Estimated by a model fitted to DFT

Task: estimate the ML-predicted r²SCAN+rVV10 result for MoGe2(101) grown on Ge2ON2(110) (remark: this method failed a lab check: work of separation).
Answer: work of separation W_sep 1.9 J/m²

Task: estimate the ML-predicted r²SCAN+rVV10 result for Pm-3m NdZn(110) on Fm-3m Cu(110).
Answer: work of separation W_sep 2.8 J/m²

Q: What does ML-predicted r²SCAN+rVV10 give for FeSe2(010) grown on TlAgTe(001)?
A: The work of separation W_sep is 0.7 J/m².

Q: What does ML-predicted r²SCAN+rVV10 give for Pa(110) grown on Bi2Se3O10(110) (remark: this method failed a lab check: work of separation)?
A: The work of separation W_sep is 6.5 J/m².

Task: estimate the ML-predicted r²SCAN+rVV10 result for P63/mmc Hf2S(10-12) on P63/mmc Zn(0001).
Answer: work of separation W_sep 2.6 J/m²

Task: estimate the ML-predicted r²SCAN+rVV10 result for TaN(11-20) [P-62m] grown on NdTe(100).
Answer: work of separation W_sep 1.7 J/m²

Q: What does ML-predicted r²SCAN+rVV10 give for P6222 NbSi2(10-11) on Pnma SnS(100) (remark: this method failed a lab check: work of separation)?
A: The work of separation W_sep is 1 J/m².

Task: estimate the ML-predicted r²SCAN+rVV10 result for TiTc(100) grown on RuSi(110) (remark: this method failed a lab check: work of separation).
Answer: work of separation W_sep 4.9 J/m²

Q: What does ML-predicted r²SCAN+rVV10 give for the thortveitite-type Sc2Si2O7(110)/Zn(0001) interface (remark: this method failed a lab check: a work of adhesion's change between two substrates)?
A: The work of separation W_sep is 0.4 J/m².

Task: estimate the ML-predicted r²SCAN+rVV10 result for ScPt3(111) grown on OsP2(010) (remark: this method failed a lab check: work of separation).
Answer: work of separation W_sep 3.6 J/m²

Task: estimate the ML-predicted r²SCAN+rVV10 result for GeF2(011) grown on InGaSb2(100) [zincblende (110)].
Answer: work of separation W_sep 0.3 J/m²

Task: estimate the ML-predicted r²SCAN+rVV10 result for Fm-3m HfN(100) on P6/mmm NbAu2(10-11).
Answer: work of separation W_sep 2.6 J/m²

Q: What does ML-predicted r²SCAN+rVV10 give for Cu3Ge(001) grown on Mo2GaC(0001)?
A: The work of separation W_sep is 4.1 J/m².

Q: What does ML-predicted r²SCAN+rVV10 give for R-3m PdCoO2(01-15) on Fm-3m TiC(100)?
A: The work of separation W_sep is 1.9 J/m².

Task: estimate the ML-predicted r²SCAN+rVV10 result for Pm-3m ScAl3(110) on Pm-3m Ca3SnO(100) (remark: this method failed a lab check: work of separation).
Answer: work of separation W_sep 1.1 J/m²

Q: What does ML-predicted r²SCAN+rVV10 give for ZnSe(111)B grown on trigonal La2O3(0001)?
A: The work of separation W_sep is 0.6 J/m².

Q: What does ML-predicted r²SCAN+rVV10 give for the TiO2(110) (brookite type)/Pt(111) interface (remark: this method failed a lab check: a work of adhesion's change between two substrates)?
A: The work of separation W_sep is 0.9 J/m².

Q: What does ML-predicted r²SCAN+rVV10 give for Mo(110) grown on GdGaO3(001) (remark: this method failed a lab check: work of separation)?
A: The work of separation W_sep is 2.5 J/m².

Q: What does ML-predicted r²SCAN+rVV10 give for NbP(103) grown on RbF(100) (remark: this method failed a lab check: work of separation)?
A: The work of separation W_sep is 0.4 J/m².

Task: estimate the ML-predicted r²SCAN+rVV10 result for VNi3(101) grown on LiGa(110).
Answer: work of separation W_sep 3.3 J/m²

Task: estimate the ML-predicted r²SCAN+rVV10 result for PtTe2(0001) grown on LaZn5(0001).
Answer: work of separation W_sep 1.2 J/m²

Task: estimate the ML-predicted r²SCAN+rVV10 result for BaPd(010) grown on SiB3(100) (remark: this method failed a lab check: work of separation).
Answer: work of separation W_sep 2.2 J/m²

Q: What does ML-predicted r²SCAN+rVV10 give for hexagonal NbN(10-12) grown on K3Sb(0001) (remark: this method failed a lab check: work of separation)?
A: The work of separation W_sep is 1.2 J/m².

Q: What does ML-predicted r²SCAN+rVV10 give for LaRhO3(001) grown on NaYS2(10-14)?
A: The work of separation W_sep is 1.1 J/m².